Estimates from a network trained on simulations.

HfSc2Ti4Au5 [C2/m] by ML-r²SCAN -> density of states at the Fermi energy 0.53 per eV per atom